# A fitted model's guesses for materials that may not exist

When orthorhombic dibarium silicide (Ba₂Si) (Pnma, No. 62) (at 300 K) is calculated with ML-r2SCAN, the lattice contribution to thermal conductivity in the isotopically pure limit is 1.04 W/(m·K).

We ran ML-r2SCAN on orthorhombic SnTiO₄ (Pca2₁, No. 29) and found that its direction-averaged phonon thermal conductivity of the isotopically pure crystal at 300 K from the Boltzmann transport equation with r2SCAN is 8.3 W/(m·K).

We ran ML-r2SCAN on CdF2 (Fm-3m) and found that its direction-averaged phonon thermal conductivity of the isotopically pure crystal at 300 K from the Boltzmann transport equation with r2SCAN is 4.9 W/(m·K).

When orthorhombic Sc₂TmK₃Si₃O₁₂ (Pnma, No. 62) is calculated with ML-r2SCAN, the direction-averaged phonon thermal conductivity of the isotopically pure crystal at 300 K from the Boltzmann transport equation with r2SCAN is 2.60 W/(m·K).

We ran ML-r2SCAN+rVV10 on MgZnTeSe (Cc) (at 300 K) and found that its lattice contribution to thermal conductivity in the isotopically pure limit is 10.2 W/(m·K).

When orthorhombic CuBa₈P₅ (P222₁, No. 17) (temperature: 300) is calculated with ML-r2SCAN+rVV10, the direction-averaged phonon thermal conductivity of the isotopically pure crystal at 300 K from the Boltzmann transport equation with r2SCAN is 0.98 W/(m·K).

We ran ML-r2SCAN+rVV10 on orthorhombic YLuS₃ (Pnma, No. 62) (temperature: 300) and found that its direction-averaged phonon thermal conductivity of the isotopically pure crystal at 300 K from the Boltzmann transport equation with r2SCAN is 1.68 W/(m·K).

When monoclinic SnCuLaSe₃ (C2/c, No. 15) is calculated with ML-r2SCAN+rVV10, the direction-averaged phonon thermal conductivity of the isotopically pure crystal at 300 K from the Boltzmann transport equation with r2SCAN is 0.74 W/(m·K).